ML estimates

crystal & space group & system & functional & γ_surf [J m-2] \\
\hline
SiMoO₄(110) surface & P2/c & - & ML-r2SCAN & 1.21 \\
CuMnTe₂(110) surface & I-42d & - & ML-r2SCAN & 0.38 \\
TiRuAs & Ima2 & (121) surface & ML-PBEsol & 1.70 \\
Na₃CdCl₅(10-10) surface & P6₃ & - & ML-r2SCAN+rVV10 & 0.32 \\